Machine-learning estimates for materials that may not exist:

With ML-r2SCAN+rVV10 with HSE06 band edges, we obtain for cubic RbAu(110) on a palmierite-type Ba3P2O8(0001) substrate a valence-band edge of RbAu above that of Ba3P2O8 of 3.4 eV.

Calculations on Ac2CuAu3Ga4 (P-4m2, no. 115) with ML-DFT (r2SCAN) yield a predicted electronic band gap of 0.0 eV.

Calculations on a neutral iridium vacancy defect in Sc6Nb3Sn2Ir3 (P6/mmm, no. 191) (under iridium-rich conditions) with ML-DFT (r2SCAN) yield an E_f of 3.5 eV.

With ML-DFT (r2SCAN), we obtain for amorphous SiO2/HfO2 with a mixed-oxide dipole layer (50% Ta, 50% Tm) (remark: a learned potential made the glass; this method failed a lab check; the HfO2 is largely crystalline) a threshold voltage shift of -0.08 V.

Calculations on hexagonal PbI2(0001) [4H polytype] on an orthorhombic LaYO3(001) substrate with ML-r2SCAN+rVV10 with HSE06 band edges yield a valence-band edge of PbI2 above that of LaYO3 of -0.7 eV.

Calculations on NdCrBi2W6Se12 (C2, no. 5) with ML-r2SCAN+rVV10 (remark: 4f levels left out) yield a predicted electronic band gap of 0.6 eV.

Calculations on amorphous Ge35Si16Te35Se14 with ML-r2SCAN+rVV10 (remark: a learned potential made the glass) yield a gravimetric density of 4.8 g/cm^3.

With an ML model of the study of a defect (r2SCAN, against HSE06's band edges), we obtain for a substitutional nickel impurity at the copper site in Rb2Cu2TeS (P2_1/m, no. 11) (remark: further charges may be stable) an E_form (mid-gap Fermi level, growth conditions favoring the defect) of 0.8 eV.

With ML-DFT (r2SCAN), we obtain for the Ni2CoAl(110) surface (P4/mmm, no. 123) a work function φ of 4.4 eV.

With ML-DFT (r2SCAN), we obtain for NaAsN2 (I-42d, no. 122) a me* of 0.4 m0.

With ML-r2SCAN+rVV10, we obtain for CdRu3Br8 (R-3m, no. 166) a me* of 2.3 m0.

With ML-hybrid DFT (HSE06), we obtain for HfC4O6 (P4_2/mnm, no. 136) a high-frequency dielectric constant ε∞ of 2.6.